Surrogate-model predictions

## cubic ZnSe, In on the Zn site paired with substitutional Sc on the Zn sublattice
ML-HSE06 results
binding energy associated with In_Zn(+1) + Sc_Zn(+1) + e⁻ → In_Zn–Sc_Zn(+1): -0.25 eV

## Hf0.5Zr0.5O2 in hafnia's polar orthorhombic form, with Hf and Zr in alternate (001) planes, Cu_i interstitial beside beryllium replacing a hafnium atom
ML-predicted HSE06 results
binding energy (positive if they attract) (Be_Hf(0) + Cu_i(+2) → Be_Hf–Cu_i(+2)): 1.6 eV

## α-Al2O3 [R-3c], nearest-neighbour pair of a single Re atom replacing Al and Si occupying one Al site
ML-HSE06 results
remark: shallow levels aren't counted
E_C − ε(+2/+1): 3.88 eV

## bixbyite Y2O3, C on O's site next to Y on O's site
ML-estimated HSE06 results
energy released by the reaction C_O(+4) + Y_O(+3) → C_O–Y_O(+7): -1.21 eV

## rhombohedral LaAlO3 [R-3c], Ca at a site normally held by La and Hf occupying one Al site on neighbouring sites
ML-estimated HSE06 results
remark: shallow levels aren't counted
location of ε(+1/0) above the valence band edge: 0.12 eV

## YOF [R-3m], vacancy-mediated Fe diffusion, rhombohedral, on Y's site, paired with a vacancy of Y, charge -3
ML-r2SCAN results
migration barrier: 2.76 eV

## alpha-quartz SiO2, As_Si substitutional defect and an interstitial K atom on neighbouring sites
ML-HSE06 results
binding energy in the neutral charge state: 4.86 eV

## silicon, nearest-neighbor pair of a copper atom at an interstitial site and interstitial cobalt
estimated HSE06 results
remark: shallow levels aren't counted
transition level above valence band (+1/0): 0.74 eV

## monoclinic HfO2, F-on-O substitution directly beside one Fe atom in an interstitial position
estimated HSE06 results
binding energy at E_F = mid-gap: -0.17 eV

## zinc-blende InP [F-43m], nearest-neighbor pair of a missing phosphorus atom and oxygen at a phosphorus site
surrogate HSE06 results
equilibrium binding energy at mid-gap: 0.16 eV

## β-Ga2O3, complex of a Mo_Ga substitution and interstitial Li
estimated HSE06 results
complex binding energy for total charge +3: -0.71 eV

## rutile GeO2 [P42/mnm], nearest-neighbour configuration of Sr occupying one Ge site and Zn at a site normally held by Ge
ML-estimated HSE06 results
remark: shallow levels aren't counted
-1/-2 level relative to the VBM: 1.52 eV

## sphalerite (ZnS), Cl on S's site next to Mn on Zn's site
surrogate HSE06 results
remark: shallow levels aren't counted
transition level above valence band (+1/0): 2.01 eV

## SiC [P63mc], vacancy-mediated iron diffusion, 4H, on Si's site, paired with a vacancy of Si, charge -2
surrogate r2SCAN results
migration barrier: 3.58 eV

## wurtzite AlN, As atom occupying an Al site next to a C_Al substitution
ML-HSE06 results
fixed-charge binding energy (q = -1): 1.76 eV

## rock-salt MgO, Cd on Mg's site next to Ge on Mg's site
estimated HSE06 results
binding energy (positive if they attract) (Cd_Mg(0) + Ge_Mg(-1) → Cd_Mg–Ge_Mg(-1)): 0.26 eV

## monoclinic ZrO2 [P21/c], interstitial O beside La in place of one Zr atom
ML-predicted HSE06 results
binding energy (positive if they attract) (between neutral defects): 1.01 eV

## zinc-blende CdTe [F-43m], H at an interstitial site immediately neighbouring the Si_Cd substitutional defect
ML-predicted HSE06 results
binding energy with pair and constituents neutral: 1.35 eV

## rutile SnO2, Si occupying one O site immediately neighbouring the Sc-on-Sn substitution
surrogate HSE06 results
binding energy (positive if they attract) (Sc_Sn(-1) + Si_O(+4) → Sc_Sn–Si_O(+3)): 2.59 eV

## YF3, Pd on interstitial sites with charge 0, orthorhombic
ML-r2SCAN results
hopping barrier for long-range diffusion: 0.8 eV

## wurtzite GaN [P63mc], Ti substituting for Ga in the first coordination shell of substitutional C on the N site
surrogate HSE06 results
remark: shallow levels aren't counted
thermodynamic +1/0 level above the valence band: 0.11 eV

## ZrSiO4 [I41/amd], O-site As with an adjacent O vacancy in the +3 charge state, zircon-type
ML-estimated r2SCAN results
activation energy for migration: 2.66 eV

## Cu2O [Pn-3m], C on Cu's site next to a vacancy of Cu
ML-HSE06 results
neutral complex dissociation energy: 1.99 eV

## zinc-blende AlAs [F-43m], Ni_i interstitial beside K replacing an Al atom
ML-HSE06 results
remark: shallow levels aren't counted
transition level above valence band (0/-1): 1.11 eV

## bulk 2H-WSe2, Be on W's site next to P on W's site
ML-predicted HSE06 results
energy gain upon Be_W(-1) + P_W(-1) → Be_W–P_W(-2): 0.3 eV

## zinc-blende GaAs, Nb on Ga's site next to interstitial F
ML-estimated HSE06 results
reaction energy gain for Nb_Ga(+1) + F_i(-1) → Nb_Ga–F_i(0): 0.6 eV

## SnO [P4/nmm], Fe atom at an interstitial site, q = +3, tetragonal
ML-predicted HSE06 results
energy barrier for diffusion (excluding formation): 0.71 eV

## diamond-cubic Ge, Au replacing a Ge atom paired with N in place of one Ge atom
ML-predicted HSE06 results
binding energy (positive if they attract) (Au_Ge(-1) + N_Ge(-1) → Au_Ge–N_Ge(-2)): 1.01 eV

## hafnon, HfSiO4, Sr on Hf's site next to Y on Hf's site
ML-predicted HSE06 results
binding energy (positive if they attract) (Sr_Hf(0) + Y_Hf(-1) → Sr_Hf–Y_Hf(-1)): 0.08 eV

## tetragonal SrTiO3, complex of one Ga atom in place of a host Sr atom and B substituting for Sr at nearest-neighbour separation
estimated HSE06 results
pair binding energy (B_Sr(-1) + Ga_Sr(+1) → B_Sr–Ga_Sr(0)): 0.4 eV

## sinoite (Si2N2O), complex of the Mg-on-Si substitution and a single B atom replacing Si at nearest-neighbour separation
surrogate HSE06 results
binding energy evaluated at the conduction band's bottom: -1.31 eV

## hexagonal La2O3, mobile interstitial Zr [0]
ML-predicted HSE06 results
migration barrier: 1.35 eV